Machine-learning estimates, not calculations

monoclinic HfSe₃(101)/trigonal Er₂O₂Se(0001) junction; ML-estimated r2SCAN+rVV10; work of separation: 0.5 J m⁻²
Fd-3m Ge(100) on P21/c NdS2(100); ML-estimated r2SCAN+rVV10; work of separation: 1.1 J m⁻²